# ML estimates

Calculations on TiAl(101) [P4/mmm] deposited on BaCu4S3(010) [Cmcm] with ML-r2SCAN+rVV10 with HSE06 band edges (remark: this method failed a lab check) yield an electron barrier height of 0.00 eV.
Calculations on ZrZn on ZnSe(110) with ML-r2SCAN with HSE06 band edges (remark: this method failed a lab check) yield an electron barrier height of 0.60 eV.
With ML-HSE06 + SOC, we obtain for In0.25Ga0.75As/In0.25Ga0.75P on a (001) AlP substrate (remark: this method failed a lab check) a valence band step from In0.25Ga0.75P to In0.25Ga0.75As of 0.70 eV.
Calculations on Al(111) [Fm-3m] grown on BaTe(100) [Fm-3m] with ML-r2SCAN+rVV10 (remark: this method failed a lab check) yield an interfacial work of separation of 0.55 J/m2.
Calculations on YZr2NbC4 (space group #10) with ML-r2SCAN yield a G of 162 GPa.
Calculations on AlAs0.5P0.5/Ge on a (001) ZnSe substrate with ML-HSE06 + SOC (remark: this method failed a lab check) yield a conduction band step from AlAs0.5P0.5 to Ge of 0.25 eV.
With ML-r2SCAN, we obtain for Sc8Ge3OSe4 (space group #186) a plasma energy of 2.10 eV.
With ML-r2SCAN with HSE06 band edges, we obtain for F on O's site in YVO4 (space group Cmcm) (in the growth that favours it most) (remark: further charges may be stable) a formation energy (EF = Eg/2) of 0.16 eV.